According to ML-r2SCAN meta-GGA, Ti7RuO16 (Amm2, orthorhombic) has a bulk modulus K of 227 GPa.
According to ML-r²SCAN+rVV10, NbTeF2 (P2/m, monoclinic) has a bulk modulus K of 38.4 GPa.
At the ML-r²SCAN+rVV10 level, ZrTaRu2 (Fm-3m) shows a bulk modulus K of 235 GPa.
At the ML-r²SCAN+rVV10 level, Mg4Se3S (P21212, orthorhombic) shows a bulk modulus K of 53 GPa.